Rough figures, taken from calculations and perturbed at random

m-HfO2, La on Hf's site next to S on O's site; approximate HSE06 (remark: a level of La_Hf–S_O may be missing); binding energy (positive if they attract) (between neutral defects) 0.94 eV